Machine-learning estimates for possibly hypothetical materials (not calculations):

## LaAg₂Ge₂NbO₉ (space group Fmmm, #69)
ML-r²SCANh results
ion-clamped dielectric constant: 4.40

## orthorhombic perovskite-type YAlO₃ (001) covered by Mg (0001)
ML-r²SCAN+rVV10 with HSE06 band edges results
n-type SBH: 2.58 eV